formula	functional	remark	mass density ρm [g cm⁻³]
amorphous NiZnP alloy (atomic ratio Ni:Zn:P = 82:2:16)	ML-r2SCAN	a learned potential made the glass	8.37
a-InSbS (atomic ratio In:Sb:S = 24:26:50)	ML-r2SCAN+rVV10	a learned potential made the glass	4.79
a-Te₁₉.₅Ba₁₄.₅Ti₄.₂O₆₁.₈	ML-r2SCAN+rVV10	a learned potential made the glass	5.17
a-PTeSeS (atomic ratio P:Te:Se:S = 4:91:2:3)	ML-r2SCAN+rVV10	a learned potential made the glass	5.57
amorphous Si75Ba17P8 oxide	ML-r2SCAN+rVV10	a learned potential made the glass	2.93
a-Si₃₄.₄Ca₄.₂O₃₈N₂₃.₃	ML-r2SCAN+rVV10	a learned potential made the glass	2.67
amorphous Si68Y25Al7 oxynitride with 50% N	ML-r2SCAN+rVV10	a learned potential made the glass	3.54
amorphous Hf58Y33Si9 oxynitride with 50% N	ML-r2SCAN+rVV10	a learned potential made the glass	7.81
amorphous Ge51Co31Sn12Zn6 oxide	ML-r2SCAN+rVV10	a learned potential made the glass	4.80
amorphous Hf67Zr33 oxynitride with 50% N	ML-r2SCAN+rVV10	a learned potential made the glass	8.60
a-GaSe (atomic ratio Ga:Se = 53:47)	ML-r2SCAN+rVV10	a learned potential made the glass	4.97
amorphous FeCoSiB alloy (atomic ratio Fe:Co:Si:B = 74:4:11:11)	ML-r2SCAN	a learned potential made the glass	7.17
amorphous InSiAs alloy (atomic ratio In:Si:As = 65:30:5)	ML-r2SCAN+rVV10	a learned potential made the glass	5.89
a-Hf₂₇Si₄.₇Zr₁.₇O₆₆.₇	ML-r2SCAN+rVV10	a learned potential made the glass	8.29
a-SrTeSeS (atomic ratio Sr:Te:Se:S = 28:32:24:16)	ML-r2SCAN+rVV10	a learned potential made the glass	4.88
a-Hf₂₈.₂Sc₃.₄Ta₂O₆₆.₄	ML-r2SCAN+rVV10	a learned potential made the glass	8.98
a-Hf₂₆.₃Zr₉.₃O₅₀.₉N₁₃.₅	ML-r2SCAN+rVV10	a learned potential made the glass	8.70
amorphous Si42Hf28Ti18Lu12 oxide	ML-r2SCAN+rVV10	a learned potential made the glass	5.28
amorphous Ga16Nb17Sn67	ML-r2SCAN+rVV10	a learned potential made the glass	6.77
a-BiTeS (atomic ratio Bi:Te:S = 16:32:52)	ML-r2SCAN+rVV10	a learned potential made the glass	4.65
amorphous In70Si30 oxynitride with 44% N	ML-r2SCAN+rVV10	a learned potential made the glass	5.80
a-Al₂₂.₇B₁₄.₅P₂O₆₀.₈	ML-r2SCAN+rVV10	a learned potential made the glass	2.64
a-LaGeSe (atomic ratio La:Ge:Se = 48:19:33)	ML-r2SCAN+rVV10	a learned potential made the glass	6.00
a-SnGeS (atomic ratio Sn:Ge:S = 13:65:22)	ML-r2SCAN+rVV10	a learned potential made the glass	4.92